Estimates for ideal, clean interfaces

Compound  Functional  Work of separation [J/m²]
cubic Co2MnSi(111) covered by hexagonal HfB2(0001)  ML-predicted r2SCAN+rVV10  5.09